Estimated by a model fitted to DFT

compound & space group & case & method & result \\
\hline
gallium mononitride & - & complex of Cu at an interstitial site and Y incorporated on the Ga sublattice & ML-estimated HSE06 & binding energy (positive if they attract) (Fermi level at the valence band's top) 0.23 eV \\
baddeleyite (zirconium(IV) oxide) & - & complex of Zn incorporated on the Zr sublattice and F incorporated on the O sublattice & estimated HSE06 & binding energy (positive if they attract) (F_O(+1) + Zn_Zr(0) → F_O–Zn_Zr(+1)) 0.45 eV \\
zinc-blende SiGe & F-43m & interstitial Fe next to interstitial Fe, an ordered alloy & ML-estimated HSE06 & binding energy (positive if they attract) (between neutral defects) 0.31 eV \\
zircon (ZrSiO$_{4}$) & - & complex of Cd incorporated on the Zr sublattice and Ag incorporated on the Si sublattice & ML-estimated HSE06 & binding energy (positive if they attract) (Ag_Si(0) + Cd_Zr(-1) → Ag_Si–Cd_Zr(-1)) 0.83 eV \\
rutile tin(IV) oxide & P4$_{2}$/mnm, tetragonal & complex of Cl incorporated on the O sublattice and As incorporated on the O sublattice & estimated HSE06 & binding energy (positive if they attract) (As_O(+1) + Cl_O(+1) → As_O–Cl_O(+2)) 0.15 eV \\
HfO2 & Pca21 & C on O's site next to interstitial Co & estimated HSE06 & binding energy (positive if they attract) (C_O(-2) + Co_i(0) → C_O–Co_i(-2)) 0.69 eV \\
β-gallium sesquioxide & C2/m, monoclinic & complex of a Ga antisite on the O site and C incorporated on the Ga sublattice & ML-estimated HSE06 & binding energy (positive if they attract) (Fermi level at the host's own trapped hole's level) 0.68 eV \\
corundum (aluminum(III) oxide) & - & complex of the Al self-interstitial and La incorporated on the Al sublattice & surrogate HSE06 & binding energy (positive if they attract) (Fermi level at the valence band's top) -0.48 eV \\
hafnium zirconate & Pc, monoclinic & complex of the O self-interstitial and In incorporated on the Hf sublattice, ordered alloy phase & estimated HSE06 & binding energy (positive if they attract) (between neutral defects) 0.66 eV \\
magnesium monoxide & - & complex of S incorporated on the O sublattice and C incorporated on the O sublattice & ML-predicted HSE06 & binding energy (positive if they attract) (C_O(+6) + S_O(0) → C_O–S_O(+6)) 1.21 eV \\
indium gallium zinc oxide & P2/m, monoclinic & complex of the O self-interstitial and an In antisite on the Ga site, ordered alloy phase & ML-estimated HSE06 & binding energy (positive if they attract) (In_Ga(0) + O_i(+1) → In_Ga–O_i(+1)) -0.27 eV \\
fluorite calcium difluoride & - & complex of Re incorporated on the Ca sublattice and P incorporated on the Ca sublattice & estimated HSE06 & binding energy (positive if they attract) (P_Ca(+1) + Re_Ca(+1) → P_Ca–Re_Ca(+2)) 0.76 eV \\
zinc-blende InP & F-43m & C on In's site next to W on In's site & ML-estimated HSE06 & binding energy (positive if they attract) (between neutral defects) 0.81 eV \\
cadmium(II) telluride & - & complex of Si incorporated on the Cd sublattice and F incorporated on the Te sublattice & surrogate HSE06 & binding energy (positive if they attract) (F_Te(+1) + Si_Cd(0) → F_Te–Si_Cd(+1)) 1.1 eV \\
elemental silicon & - & complex of a substitutional In atom and a substitutional Ag atom & ML-HSE06 & binding energy (positive if they attract) (Fermi level at the valence band's top) 1.41 eV \\
beta-trisilicon tetranitride & P6$_{3}$/m, hexagonal & complex of Nb incorporated on the Si sublattice and C incorporated on the N sublattice & surrogate HSE06 & binding energy (positive if they attract) (C_N(+1) + Nb_Si(+1) → C_N–Nb_Si(+2)) -0.8 eV \\
h-BN & P63/mmc & Al on B's site next to Br on N's site & ML-predicted HSE06 & binding energy (positive if they attract) (Al_B(0) + Br_N(+1) → Al_B–Br_N(+1)) 1.72 eV \\
4H-carborundum & - & complex of N at an interstitial site and Be at an interstitial site & ML-HSE06 & binding energy (positive if they attract) (Be_i(+2) + N_i(-1) → Be_i–N_i(+1)) 3.35 eV \\
cubic scandium sesquioxide & Ia$\bar{3}$, cubic & complex of K at an interstitial site and C at an interstitial site & estimated HSE06 & binding energy (positive if they attract) (between neutral defects) 2.31 eV \\
gallium monoarsenide & - & complex of Mo incorporated on the Ga sublattice and In incorporated on the Ga sublattice & ML-predicted HSE06 & binding energy (positive if they attract) (In_Ga(0) + Mo_Ga(+2) → In_Ga–Mo_Ga(+2)) -0.01 eV \\
zinc monoxide & - & complex of Zr incorporated on the Zn sublattice and F incorporated on the O sublattice & ML-HSE06 & binding energy (positive if they attract) (F_O(+1) + Zr_Zn(+2) + 2 e⁻ → F_O–Zr_Zn(+1)) -0.73 eV \\
wurtzite AlN & P63mc & C on N's site next to Zn on Al's site & ML-HSE06 & binding energy (positive if they attract) (C_N(-1) + Zn_Al(-1) → C_N–Zn_Al(-2)) -0.71 eV \\
disilicon dinitride oxide & Cmc2$_{1}$, orthorhombic & complex of S incorporated on the O sublattice and an O antisite on the Si site & ML-estimated HSE06 & binding energy (positive if they attract) (O_Si(-3) + S_O(0) → O_Si–S_O(-3)) 2.94 eV \\
diamond (carbon) & - & complex of K at an interstitial site and a substitutional P atom & surrogate HSE06 & binding energy (positive if they attract) (P_C(0) + K_i(+1) + e⁻ → P_C–K_i(0)) 1.08 eV \\